Within ML-r²SCAN, TiMn$_2$B [Cmcm, orthorhombic] is found to have a shear modulus of 133 GPa. GdNi$_4$As$_2$ [P4$_2$/mnm, tetragonal] was studied in ML-r²SCAN, where its shear modulus equals 67 GPa. Rb$_4$PaU$_3$S$_{12}$ [Im$\bar{3}$m, cubic] was studied in ML-r2SCAN+rVV10, where its shear modulus equals 31.9 GPa. Within ML-r²SCAN, CaRh2P2O7 [Pnma] is found to have a shear modulus of 52 GPa.